Rough figures, taken from calculations and perturbed at random

With approximate HSE06, we obtain for a vacancy of La next to a vacancy of O in hexagonal La2O3 (remark: the host may rearrange around v_La–v_O(+2); a lower state of v_La–v_O(+2) may be missing; the host may rearrange around v_La(0)) a binding energy (positive if they attract) (v_La(0) + v_O(+2) → v_La–v_O(+2)) of 0.48 eV.